Machine-learning estimates, not calculations

Task: estimate the surrogate HSE06 result for substitutional Al on the Ge site with Mg at a site normally held by Ge as its nearest neighbour in α-quartz GeO2 (remark: shallow levels aren't counted).
Answer: +1/0 level, VBM-referenced 1.07 eV